1. MgIn on top of 3C-SiC (110): ML-r²SCAN with HSE06 band edges (remark: this method failed a lab check) n-SBH 0.72 eV
2. Ca2Ir2Ge (Immm), (110)-oriented surface: ML-r²SCAN work function Φ 3.10 eV
3. Sr2YMg4Ag2Au5 (P2/m): ML-r²SCAN estimated E_g 0.00 eV
4. LaB5O9 (P21/c), O vacancy diffusion, ion charge: -2, path: the easiest: ML-r²SCAN on a learned potential's paths diffusion energy barrier 1.05 eV
5. AlAs/ZnSSe (50% Se) interface, coherently strained to (110)-oriented GaAs: ML-HSE06 with spin–orbit coupling (remark: this method failed a lab check) VBM of the first layer relative to the second layer 0.73 eV
6. PbW2MoO8 (P2/c): ML-HSE06 estimated E_g 1.54 eV
7. 4H-SiC–Nd0.7Zn0.3O1.35 interface: ML-r²SCAN with hybrid band edges (remark: a learned potential made the glass; this method failed a lab check; 4f levels left out) CBM of the insulator relative to the semiconductor -0.50 eV
8. 4H-SiC–Mg0.8In0.2O1.5 interface: ML-r²SCAN with hybrid band edges (remark: a learned potential made the glass; this method failed a lab check) CBM of the insulator relative to the semiconductor -1.00 eV
9. CsNp2F8 (C2/m): ML-HSE06 estimated E_g 0.00 eV
10. film of CuZn (110) on PbWO4 (001): ML-r²SCAN+rVV10 with HSE06 band edges n-SBH 1.30 eV
11. VIO5 (P21): ML-r²SCAN (remark: without LO-TO splitting) highest optical phonon frequency at Γ 967 cm^-1
12. Sc3MgIr4 (R-3m), (11-20)-oriented surface: ML-BEEF-vdW, on RPBE's structures E_ads(Cl) from BEEF-vdW -2.11 eV
13. CsTl2MoF6 (Fm-3m), (110)-oriented surface: ML-r²SCAN+U surface energy γ 0.22 J m⁻²
14. ML WS2–La0.9Hf0.1O0.94N0.4 interface: ML-r²SCAN with hybrid band edges (remark: a learned potential made the glass; this method failed a lab check) CBM of the insulator relative to the semiconductor 2.30 eV
15. GeO2 (10-11) (P3221) with a Ho (10-10) (P63/mmc) overlayer, lattice match 4: ML-r²SCAN+rVV10 (remark: this method failed a lab check) ideal work of separation 4.88 J m⁻²
16. KNbO3/PbZr0.25Ti0.75O3 on YScO3(001): an ML model of a dielectric-dependent hybrid with spin–orbit coupling (remark: this method failed a lab check) VBM of the first layer relative to the second layer -0.92 eV
17. W53Nb47 amorphous alloy (at.%): ML-r²SCAN (remark: a learned potential made the glass; the modulus is about 15% above a fully relaxed glass's) modulus of elasticity in tension 157 GPa
18. Si–Pr0.6Zr0.4O1.03N0.44 interface: ML-r²SCAN with hybrid band edges (remark: a learned potential made the glass; this method failed a lab check; 4f levels left out) CBM of the insulator relative to the semiconductor 1.11 eV
19. FeRh6Ge (P4/mmm): ML-r²SCAN estimated E_g 0.00 eV
20. amorphous Sn66Si19Zn15 oxide: ML-r²SCAN+rVV10 (remark: a learned potential made the glass) modulus of elasticity in tension 108 GPa
21. ZnSTe (18.75% Te)/InP interface, coherently strained to (110)-oriented InP: ML-HSE06 with spin–orbit coupling (remark: this method failed a lab check) VBM of the first layer relative to the second layer -0.11 eV
22. ScHf3Pt4 (Pm): ML-r²SCAN unscreened plasma frequency 3.19 eV
23. Sn3Pb deposited on Al2O3, with 2 O/nm² at the interface: ML-r²SCAN (remark: a learned potential made the glass) unrelaxed work of adhesion 1.37 J m⁻²
24. La3Ir2Ge4 (C2/m): ML-r²SCAN estimated E_g 0.00 eV
25. ordered CaTe0.2Se0.8 (I4/m), Te vacancy: ML-HSE06 (remark: further charges may be stable) (0/-) defect level above the top of the valence band 2.89 eV
26. Ti3W2OsP3 (Amm2), (111)-oriented surface: ML-r²SCAN+rVV10 surface energy γ 2.39 J m⁻²
27. BaGe2O5 (Cmce), Cs atom occupying a Ba lattice site: ML-r²SCAN with HSE06 band edges (remark: further charges may be stable) (0/-) defect level above the top of the valence band 1.23 eV
28. InGaAs (31.25% In)/ZnSe interface, coherently strained to (001)-oriented InP: ML-HSE06 with spin–orbit coupling (remark: this method failed a lab check) VBM of the first layer relative to the second layer 0.78 eV
29. GaAs–Ta0.9Sc0.1O2.4 interface: ML-r²SCAN with hybrid band edges (remark: a learned potential made the glass; this method failed a lab check) CBM of the insulator relative to the semiconductor 1.22 eV
30. CaCuCrS3 (P212121): ML-r²SCAN+rVV10 (remark: without LO-TO splitting) highest optical phonon frequency at Γ 381 cm^-1
31. amorphous As97Y3 oxide: ML-r²SCAN (remark: a learned potential made the glass) estimated band gap including tail states 3.21 eV
32. a-Si5As40S55 (at.%): ML-r²SCAN+D3 (remark: a learned potential made the glass) ΔE_form -0.14 eV per atom